Within ML-HSE06 on a learned potential's paths, Sb migration by the vacancy mechanism in Ba5In2Sb [I4/mcm] (charge: 2, path: the easiest) is found to have a migration barrier of 1.78 eV. Y3InN4 [I4/mmm] was studied in ML-r²SCAN, where its CBM effective mass equals 0.29 mₑ.